ML estimates for known or invented materials (not calculations)

According to ML-r²SCAN+U, SrNi2(AsO4)2 (R-3) (at 300 K) has a four-phonon percentage of the total scattering rate of heat-carrying phonons of 21.3.
At the ML-r2SCAN meta-GGA level, tetragonal Sr<sub>2</sub>EuCu<sub>2</sub>RuO<sub>8</sub> (P422, tetragonal) (at 300 K) shows a four-phonon percentage of the total scattering rate of heat-carrying phonons of 10.0.